ML-r²SCAN+rVV10 predicts that the La3RhSb(013) surface (Pnma) has a vacuum work function of 2.9 eV. ML-r²SCAN+U predicts that Sr2GaSbO6 (I4/m) (at 300 K) has a lattice thermal conductivity without isotope scattering of 4 W m⁻¹ K⁻¹. ML-r2SCAN predicts that Sr4Tl6O13 (Iba2) has a high-frequency dielectric constant ε∞ (r2SCAN) of 5.6. ML-r²SCAN+rVV10 predicts that amorphous Ta65Nb22Al13 oxide (remark: a learned potential made the glass) has a formation energy of -3.0 eV/atom.